ML-HSE06 predicts that the (001) facet of MgCu2SiSe2S2 [C2] (from the bulk band edges) has an ionization energy of 5.71 eV. ML-r2SCAN+rVV10 and HSE06 gives Cs4Ti3TePt3S13 [P3m1] an electronic permittivity of 6.93. ML-r²SCAN gives the Al_Nb–Nb_Al double antisite in AlNbZn2 [Fm-3m] (charge: 0) an energy to exchange two nearby atoms of 1.89 eV. ML-r²SCAN predicts that SrTaO2N [I4cm] has a mean electron effective mass of 0.44 m_e. ML-r²SCAN predicts that Cu2Mg5Ge2 [P-3m1] has a bulk modulus of 61 GPa. ML-r2SCAN+rVV10 gives C7H3Cl2N [C2/m] a mean electron effective mass of 4.4 m_e. ML-r²SCAN gives the (14-50) surface of Rh3Mg4 [R-3] a work function of 4.19 eV. ML-r2SCAN with HSE06 band edges gives Al on Mg's site in YMgAsO [P4/nmm] (remark: further charges may be stable) a transition level above valence band (+1/0) of 1.89 eV. ML-r2SCAN, from the Fermi surface gives HfZrN [Cmmm] a mean plasma frequency of 4.04 eV. ML-r2SCAN with hybrid band edges gives Ba0.8Zr0.2O1.2/ML WS2 (remark: a learned potential made the glass; this method failed a lab check) an electron barrier of 2.92 eV. ML-r²SCAN predicts that Ca3Np2Sc2Ni2Sn6 [P21/c] has a plasma frequency of 1.43 eV. ML-r2SCAN+rVV10 with HSE06 band edges gives trigonal Te(10-10) contacted by tetragonal MnIr(110) (remark: this method failed a lab check) an electron barrier of 0.27 eV.